Machine-learning estimates, not calculations

At the estimated r2SCAN+rVV10 level, a film of PtAl(111) [P213] on BaMg2P2(0001) [P-3m1] (remark: this method failed a lab check: work of separation) shows a work per unit area to separate the interface into two free surfaces of 1.94 J/m2. At the estimated r2SCAN+rVV10 level, a film of TiO(20-1) [C2/m] on Sc2S3(001) [Fddd] (remark: this method failed a lab check: work of separation) shows a work per unit area to separate the interface into two free surfaces of 1.17 J/m2. According to estimated r2SCAN+rVV10, a film of LaRu2(100) [Fd-3m] on DyH2(110) [Fm-3m] has a work per unit area to separate the interface into two free surfaces of 2.24 J/m2. According to estimated r2SCAN+rVV10, a film of Sr3SiO(010) [Pnma] on Bi12SiO20(100) [I23] has a work per unit area to separate the interface into two free surfaces of 1.5 J/m2. At the estimated r2SCAN+rVV10 level, a film of Co2FeAl(111) [Fm-3m] on Rh(100) [Fm-3m] shows a work per unit area to separate the interface into two free surfaces of 4.9 J/m2. At the estimated r2SCAN+rVV10 level, a film of V2GaC(0001) [P63/mmc] on YPt3(111) [Pm-3m] shows a work per unit area to separate the interface into two free surfaces of 5.07 J/m2.